compound & symmetry & theory & remark & result \\
\hline
ScZr2Mg & P-3, #147 & ML-r²SCAN & - & L* value 81.5 \\
zinc indate & Fd-3m, #227 & ML-r2SCAN shifted to the HSE06 gap & - & E_onset (direct absorption, α = 1/μm) 3.32 eV \\
TiAgF5 & C2/c, #15 & ML-r2SCAN + spin-orbit coupling & - & r2SCAN-calculated gap including spin-orbit effects 1.84 eV \\
amorphous B36S60H4 at 2.975 g/cm³ & - & ML-r2SCAN with HSE06's shift & a learned potential made the glass; this method failed a lab check & refractive index (633 nm) 2.651 \\